# Machine-learning estimates

With ML-r²SCAN, we obtain for LiScP2O7 (space group P2_1/c) a hydrostatic bulk modulus of 65 GPa.